Learned estimates of DFT results (not simulated directly)

Crystal; Space group; System; Functional; Barrier height for migration [eV]
Cs2UO4; Fmmm; Cs migration by the interstitial mechanism, charge: 3, path: the easiest; ML-HSE06 on a learned potential's paths; 0.10
Y5ZrRu6; No. 71; migration of the Ru vacancy, path: the easiest; ML-r2SCAN on a learned potential's paths; 2.03
BaSr2HfSn3O8; No. 2; migration of the Sr vacancy, ion charge: 3, path: the easiest; ML-r2SCAN on a learned potential's paths; 1.77
Ca3HfO5; No. 8; migration of the O vacancy, ion charge: -2, path: the easiest; ML-r2SCAN on a learned potential's paths; 0.87
MnSi2B12; No. 62; migration of the Mn interstitial, ion charge: 2, path: the easiest; ML-HSE06 on a learned potential's paths; 1.53
Ca3YB24; Cmmm; Y migration by the vacancy mechanism, path: the easiest; ML-r2SCAN on a learned potential's paths; 3.61
Ti7F6; No. 166; migration of the F vacancy, path: the easiest; ML-r2SCAN on a learned potential's paths; 1.43
Li3TaO4; No. 15; migration of the Li interstitial, ion charge: 1, path: the easiest; ML-r2SCAN on a learned potential's paths; 0.34
InBS3; No. 44; migration of the In vacancy, ion charge: 3, path: the easiest; ML-r2SCAN+U on a learned potential's paths; 0.97
Mg2Cd2TeSe3; P-4m2; Mg migration by the vacancy mechanism, charge: 1, path: the easiest; ML-HSE06 on a learned potential's paths; 0.87
NiAl2O4; No. 227; migration of the Ni vacancy, ion charge: 2, path: the easiest; ML-HSE06 on a learned potential's paths; 0.90
Mg11InSb7P2; No. 6; migration of the Sb interstitial, ion charge: 3, path: the easiest; ML-HSE06 on a learned potential's paths; 0.56
InGeO; No. 15; migration of the Ge vacancy, ion charge: 2, path: the easiest; ML-r2SCAN on a learned potential's paths; 1.07
Li2Se2; P63/mmc; Li migration by the vacancy mechanism, charge: 1, path: the easiest; ML-r2SCAN on a learned potential's paths; 0.25
Mg2Cd3In6; No. 12; migration of the Cd interstitial, path: the easiest; ML-r2SCAN on a learned potential's paths; 0.19
Ga5HfN5; No. 12; migration of the N vacancy, path: the easiest; ML-r2SCAN on a learned potential's paths; 2.17
SrTb2S4; Pnma; S migration by the vacancy mechanism, charge: -2, path: the easiest; ML-HSE06 on a learned potential's paths; 1.03
Al3VN4; Pm-3m; N migration by the vacancy mechanism, path: the easiest; ML-r2SCAN on a learned potential's paths; 3.32
ZnTe; -; migration of the Te interstitial, path: the easiest; ML-r2SCAN on a learned potential's paths; 0.08
Tc2Fe2O7; No. 227; migration of the O vacancy, ion charge: -2, path: the easiest; ML-r2SCAN+U on a learned potential's paths; 0.70
HfMg3NbAl3Si2O16; No. 2; migration of the Mg interstitial, ion charge: 2, path: the easiest; ML-HSE06 on a learned potential's paths; 0.99
Mg2FeTaO6; No. 14; migration of the O vacancy, ion charge: -2, path: the easiest; ML-HSE06 on a learned potential's paths; 1.02
Zn2TeSe; P-4m2; Zn migration by the vacancy mechanism, charge: 2, path: the easiest; ML-HSE06 on a learned potential's paths; 1.09
Cs2Ba2SrO4; No. 166; migration of the Cs vacancy, ion charge: 2, path: the easiest; ML-r2SCAN on a learned potential's paths; 0.48